Calculated results with some random noise added

m-HfO2, Si at a site normally held by Hf directly beside substitutional Ti on the Hf site; approximate HSE06; binding energy of the pair in charge state -1 0.48 eV
C (Fd-3m), H atom at an interstitial site beside a H atom at an interstitial site; approximate HSE06; binding energy for all-neutral constituents 2.63 eV